Estimated by a model fitted to DFT

compound & theory & remark & result \\
\hline
cubic CsBr(100)/orthorhombic Zn2SnO4(001) [spinel (100)] & estimated r²SCAN+rVV10 & - & ideal work of separation (W_sep) 0.48 J m-2 \\
Na(110) on top of N-terminated Ta2N(−12−11) & estimated r²SCAN+rVV10 & this method has passed no lab check, and failed one on pairs that react & separation work 1.09 J m-2 \\